These calculated values have been blurred a little, so none is exact

When migration of the Zr interstitial in α-quartz SiO2 [P3221, trigonal] (2+ charge state, unpaired electrons: 2) is calculated with approximate r²SCAN, the migration energy (E_m) parallel to [0 0 1] is 0.3 eV.
We ran approximate HSE06 on N on O's site in HfO2 [Pca21] (remark: the host may rearrange around N_O(+7); N_O(+7) may not be converged; the host may rearrange around N_O(+5); N_O(+5) may not be converged) and found that its transition level (+7/+5) above E_v is -0.51 eV.